Output of a DFT surrogate for known or invented materials (not simulated directly)

compound; space group; method; predicted band gap [eV]
Y3SbTe2; C2/m; ML-r2SCAN+D4; 0.0